Surrogate-model predictions

With surrogate r2SCAN+rVV10, we obtain for P6/mmm SrAg5(11-21) on R-3c IrF3(01-12) (remark: this method failed a lab check: work of separation) a work of separation of 2.34 J/m².
With surrogate r2SCAN+rVV10, we obtain for cubic PtSn<sub>2</sub>(111)/rock-salt CdO(100) (remark: this method failed a lab check: work of separation) a work of separation of 0.89 J/m².
Calculations on fluorite-type NiSi<sub>2</sub>(110)/cubic Cu<sub>3</sub>TaSe<sub>4</sub>(110) with surrogate r2SCAN+rVV10 (remark: this method failed a lab check: work of separation) yield a work of separation of 1 J/m².
Calculations on tetragonal CuAu(001)/rhombohedral B<sub>6</sub>P(10-11) with surrogate r2SCAN+rVV10 (remark: this method failed a lab check: work of separation) yield a work of separation of 2.95 J/m².
With surrogate r2SCAN+rVV10, we obtain for antifluorite Na<sub>2</sub>O(111)/rhombohedral RbHoO<sub>2</sub>(10-14) a work of separation of 0.57 J/m².
Calculations on tetragonal ZrAl<sub>3</sub>(001)/tetragonal Sr<sub>3</sub>Ti<sub>2</sub>O<sub>7</sub>(001) with surrogate r2SCAN+rVV10 (remark: this method failed a lab check: work of separation) yield a work of separation of 2.02 J/m².
With surrogate r2SCAN+rVV10, we obtain for cubic BaSnO<sub>3</sub>(100)/trigonal BaZnO<sub>2</sub>(01-12) a work of separation of 2 J/m².
Calculations on rhombohedral Ni<sub>3</sub>S<sub>2</sub>(21-31)/tetragonal TiAlN<sub>2</sub>(001) [rock salt (100)] with surrogate r2SCAN+rVV10 yield a work of separation of 1.72 J/m².
With surrogate r2SCAN+rVV10, we obtain for hexagonal Ni<sub>3</sub>N(0001)/trigonal MgCl<sub>2</sub>(0001) (remark: this method failed a lab check: work of separation) a work of separation of 0.32 J/m².
With surrogate r2SCAN+rVV10, we obtain for tetragonal FePt(001)/cubic SrHg(100) a work of separation of 2.88 J/m².
With surrogate r2SCAN+rVV10, we obtain for cubic La(111)/α-W(111) a work of separation of 3.54 J/m².
With surrogate r2SCAN+rVV10, we obtain for cubic BeSe(110)/cubic Bi<sub>4</sub>Si<sub>3</sub>O<sub>12</sub>(110) a work of separation of 0.87 J/m².
With surrogate r2SCAN+rVV10, we obtain for CuAu(101) on top of corundum-type Ga<sub>2</sub>O<sub>3</sub>(11−20) (remark: this method failed a lab check: a work of adhesion's change between two substrates) a work of separation of 1.34 J/m².
Calculations on K(110) on top of CaF<sub>2</sub>(111) with surrogate r2SCAN+rVV10 (remark: this method failed a lab check: a work of adhesion's change between two substrates) yield a work of separation of 0.32 J/m².
With surrogate r2SCAN+rVV10, we obtain for palmierite-type Ba<sub>3</sub>V<sub>2</sub>O<sub>8</sub>(0001)/cuprite Cu<sub>2</sub>O(111) a work of separation of 1 J/m².
With surrogate r2SCAN+rVV10, we obtain for trigonal Ta<sub>2</sub>C(0001)/TiO<sub>2</sub>(101) (P4<sub>2</sub>/mnm) (remark: this method failed a lab check: work of separation) a work of separation of 3.17 J/m².